Q: What does ML-r²SCAN with HSE06 band edges give for an O vacancy (Vac_O) in Sc3VO6 in Ibca, No. 73 (growth conditions giving the lowest defect formation energy) (remark: further charges may be stable)?
A: The defect formation energy at mid-gap is 1.32 eV.

Q: What does ML-r²SCAN and r²SCAN+rVV10 give for Sn3Te4PtSeS3 in P-1, No. 2?
A: The high-frequency relative permittivity is 14.4.